| Formula | Space group | System | Method | Remark | Result |
|---|---|---|---|---|---|
| NiGa2S4 | P-3m1 | (10-12) surface | ML-r²SCAN+rVV10 | - | valence band maximum below the vacuum level 5.51 eV |
| Sr3WN4 | Pmn21, No. 31 | point defect Cl_i, at the chemical potential limit most favorable to the defect | ML-r²SCAN with HSE06 band edges | further charges may be stable | formation energy with the Fermi level at midgap 2.81 eV |
| Ag2BeGeTe4 | I-4, No. 82 | point defect Ge_Be, at the chemical potential limit most favorable to the defect | ML-r²SCAN+rVV10 with HSE06 band edges | further charges may be stable | formation energy with the Fermi level at midgap 0.91 eV |
| CaCoNiP2 | I-4m2 | - | ML-r2SCAN meta-GGA | - | estimated band gap 0.00 eV |
| Be(0001) on MoB(112) (α-MoB structure) | - | - | ML-r²SCAN+rVV10 | this method failed a lab check | work of separation (WoS) 3.51 J/m2 |
| ThNCl homobilayer | - | - | ML-r²SCAN+rVV10 | this method failed a lab check | interlayer separation energy 0.422 J/m2 |
| non-crystalline Ge41Te22Se37 (at.%) | - | - | ML-r²SCAN+rVV10 | a learned potential made the glass | formation energy -0.08 eV atom⁻¹ |
| rhombohedral CaCO3 (10-11) on a cubic NaCl (100) substrate | - | - | ML-r²SCAN+rVV10 with HSE06 band edges | - | band offset VBM(film) − VBM(substrate) 0.47 eV |